Rough figures, taken from calculations and perturbed at random.

Next is a vertical MoS$_{2}$/MoTe$_{2}$ heterostructure of monolayers, where approximate r²SCAN+rVV10 with HSE06 band edges puts the electron barrier from MoTe$_{2}$ into MoS$_{2}$ at -0.7 eV.
Our approximate r²SCAN+rVV10 with HSE06 band edges estimate of the hole Schottky barrier for the Ta$_{2}$Si(112)/SnSe$_{2}$(0001) contact (remark: this method failed a lab check: a barrier's change between two metals on one substrate) is about 0.79 eV.
Within approximate r²SCAN with HSE06 band edges, the electron Schottky barrier for Er$_{3}$Si$_{5}$ on top of Si(110), with O segregation (remark: this method failed its lab check; 4f levels left out) comes to 0.57 eV.
Question: For the MgSeTe (Te fraction 0.9375)/CdSTe (Te fraction 0.9375) heterojunction on MgTe(001), what is the hole barrier from MgSe$_{0.0625}$Te$_{0.9375}$ into CdS$_{0.0625}$Te$_{0.9375}$ in approximate HSE06 + spin-orbit coupling? Answer: -0.81 eV.
Approximate HSE06 + spin-orbit coupling hole barrier from AlSb into GaSb for the AlSb/GaSb heterojunction on InAs(110): about -0.48 eV.
What does approximate DFT-r2SCAN give for the highest solute-jump saddle-point energy E$_{sp}$ of Ti-vacancy-assisted migration of Ti-site Ga in hcp titanium? about 0.65 eV.
Based on approximate DFT-r2SCAN, the grain boundary segregation energy per defect for the S-decorated Cu Σ9(114) grain boundary (GB variant 2, interstitial site 2) is estimated at about 0.1 eV.
Approximate DFT-HSE06 predicts the interfacial segregation energy (Si bulk reference) for selenium substituted for germanium or silicon at the interface of Si$_{0.5}$Ge$_{0.5}$ grown on Si(111) (1.95×10¹⁴ cm⁻²) (remark: the alloy is an ordered stand-in) to be -0.01 eV.
Method: approximate DFT-HSE06; property: pair binding energy ($\mathrm{Ti_{Al}}$′ + $\mathrm{Y_{Al}}^{×}$ -> ($\mathrm{Ti_{Al}}$–$\mathrm{Y_{Al}}$)′, positive if bound); structure: a Ti–Y defect pair ($\mathrm{Ti_{Al}}$–$\mathrm{Y_{Al}}$) in α-aluminum(III) oxide (R-3c); value: -0.05 eV.
We report the approximate r²SCAN+rVV10 with HSE06 band edges electron barrier from LaP into AlInAs$_{2}$ for AlInAs$_{2}$(100) [zincblende (110)]/LaP(100) as about 0.41 eV.
Turning to substitutional N on the O site in α-aluminum(III) oxide, the approximate DFT-HSE06 (2+/3+) charge transition level above the VBM amounts to about 1.1 eV.
When a S–Sc defect pair ($\mathrm{S_{O}}$–$\mathrm{Sc_{Hf}}$) in monoclinic hafnium(IV) oxide (remark: the host may rearrange around S_O–Sc_Hf(+7); S_O–Sc_Hf(+7) may not be converged; S_O(+8) may not be converged; a level of S_O–Sc_Hf may be missing) is treated with approximate DFT-HSE06, the pair binding energy ($\mathrm{S_{O}}^{••••••••}$ + $\mathrm{Sc_{Hf}}$′ -> ($\mathrm{S_{O}}$–$\mathrm{Sc_{Hf}}$)$^{•••••••}$, positive if bound) is 2.16 eV.
Modelling a C–Cl defect pair ($\mathrm{C_{O}}$–$\mathrm{Cl_{O}}$) in corundum (aluminum(III) oxide) (remark: C_O–Cl_O(+7) has rearranged away from the named sites; C_O–Cl_O(+7) may not be converged; the host may rearrange around C_O–Cl_O(+7); C_O(+6) may not be converged) with approximate DFT-r2SCAN, one finds that the pair binding energy ($\mathrm{C_{O}}^{••••••}$ + $\mathrm{Cl_{O}}^{•}$ -> ($\mathrm{C_{O}}$–$\mathrm{Cl_{O}}$)$^{•••••••}$, positive if bound) is -2.1 eV.
